Crystal & Symmetry & System & Method & Remark & Result \\
\hline
Tl3Sc5O12 & R3 & - & ML-DFT-r2SCAN & - & predicted band gap E_g 1.90 eV \\
Li5Ti5Ga3B2O20 & Imma, No. 74 & - & ML-DFT-HSE06 & - & ion-clamped dielectric constant 3.92 \\
PtAl8W7O32 & C2, No. 5 & - & ML-r2SCAN+U & - & predicted band gap E_g 1.44 eV \\
amorphous Al0.52Zr0.48O0.73N0.67 & - & - & ML-r2SCAN with HSE06's shift & a learned potential made the glass; this method failed a lab check & predicted Tauc gap 3.47 eV \\
amorphous HfO2–TiO2–Al2O3 (42.9 mol% HfO2, 38.1 mol% TiO2, 19 mol% Al2O3) & - & - & ML-r2SCAN+rVV10 & a learned potential made the glass & ρ 6.02 g/cc \\
amorphous SiO2/HfO2 interface modified by an oxide layer of 50 at.% Nb and 50 at.% Pr on a cation basis & - & - & ML-DFT-r2SCAN & a learned potential made the glass; this method failed a lab check; the HfO2 is largely crystalline & threshold voltage shift -0.338 V \\
LaRh2In2 & P21/m & - & ML-DFT-r2SCAN & - & free-carrier plasma frequency 3.48 eV \\
AlGeBi(110) & I4_1md, No. 109 & - & ML-r2SCAN+rVV10 & - & electron work function 4.33 eV \\
amorphous Ti0.67B0.27Al0.06O1.38N0.3 & - & - & ML-r2SCAN with HSE06's shift & a learned potential made the glass; this method failed a lab check & predicted Tauc gap 3.52 eV \\
Sc7Al2VTe2O20 & P31m, No. 157 & magnesium at the scandium position (Mg_Sc), in the growth regime where the defect forms most readily & ML-r2SCAN with HSE06 band edges & further charges may be stable & formation energy (E_F = E_g/2) -0.09 eV \\
amorphous WO3–Ta2O5 (78.8 mol% WO3, 21.2 mol% Ta2O5) & - & - & ML-r2SCAN+rVV10 & a learned potential made the glass & ρ 5.91 g/cc \\
VCo3B2 & Pnnm, No. 58 & - & ML-DFT-PBEsol & - & incompressibility 302 GPa \\